ordered Na$_{0.5}$Li$_{0.5}$VAg$_2$S$_4$ [I$\bar{4}$] | ML-r²SCAN | total (electronic + ionic) dielectric constant 10.2